Estimated by a model fitted to DFT

crystal & space group & system & theory & remark & result \\
\hline
baddeleyite (ZrO2) & - & Mn on Zr's site next to Nb on Zr's site & ML-predicted HSE06 & - & binding energy of the +2 complex -0.04 eV \\
θ-Al2O3 & - & first-neighbour pair formed by Si occupying one O site and a single Ni atom replacing Al & estimated HSE06 & - & fixed-charge binding energy (q = +3) 4.1 eV \\
monoclinic HfO2 & P21/c & N on O's site next to P on O's site & ML-predicted HSE06 & - & neutral-state association energy 2.38 eV \\
h-BN & P63/mmc & F-on-N substitution directly beside the Sc_B substitutional defect & estimated HSE06 & - & pair binding energy at total charge +2 2.09 eV \\
wurtzite GaN & - & nearest-neighbour configuration of Fe occupying one Ga site and Mo on the Ga sublattice & ML-HSE06 & shallow levels aren't counted & position of the 0/-1 level above the VBM 2.94 eV \\
Cu2O & Pn-3m & Ag on Cu's site next to Cl on O's site & ML-HSE06 & shallow levels aren't counted & E_C − ε(+1/-1) 0.76 eV \\
alpha-quartz SiO2 & P3221 & Hf on Si's site next to interstitial vanadium (V, which isn't a vacancy) & ML-predicted HSE06 hybrid DFT & - & E$_{b}$ for neutral defects (isolated defects minus complex) 0.62 eV \\
bixbyite In2O3 & Ia-3 & Sc on In's site next to a vacancy of O & surrogate HSE06 & - & binding energy (Fermi level at the conduction band's bottom) -0.01 eV \\
wurtzite AlN & - & Re occupying one Al site immediately neighbouring Ni substituting for Al & ML-HSE06 & - & binding energy of the pair in charge state +3 -0.03 eV \\
Si-I & - & substitutional B on the Si site and O at a site normally held by Si side by side & ML-predicted HSE06 & - & binding energy with the Fermi level at the conduction band's bottom 0.32 eV \\
monoclinic Ga2O3 & - & Mo-on-Ga substitution next to an extra Cu atom between lattice sites & ML-estimated HSE06 & - & pair binding energy (Mo_Ga(+2) + Cu_i(+2) → Mo_Ga–Cu_i(+4)) -1.16 eV \\
HfZrO4 & Pc & single Ti atom replacing Hf immediately neighbouring Ta substituting for Zr, an ordered alloy & estimated HSE06 & - & binding energy with pair and constituents neutral 1.31 eV \\